Machine-learning estimates, not calculations

| formula | space group | system | functional | result |
|---|---|---|---|---|
| monoclinic HfO2 | P21/c | vacancy of O next to interstitial Cr | surrogate HSE06 hybrid DFT | binding energy (positive if they attract) (v_O(-1) + Cr_i(-1) → v_O–Cr_i(-2)) 1.5 eV |
| 4H-silicon carbide | - | N-Zn pair (N_i–Zn_C) | ML-predicted HSE06 hybrid DFT | binding energy (positive if they attract) (Zn_C(0) + N_i(+1) → Zn_C–N_i(+1)) 1.96 eV |
| diamond cubic Si | Fd-3m | Ta on Si's site next to a vacancy of Si | ML-HSE06 hybrid DFT | binding energy (positive if they attract) (Fermi level at the valence band's top) 1.15 eV |
| wurtzite GaN | P63mc | Br on N's site next to C on Ga's site | estimated HSE06 hybrid DFT | binding energy (positive if they attract) (Br_N(0) + C_Ga(+1) → Br_N–C_Ga(+1)) 2.04 eV |